According to ML-DFT (r2SCAN), ordered BaIn$_{0.5}$Ga$_{1.5}$ [Cm] has an interband ε2 (1.5 eV) of 27.5.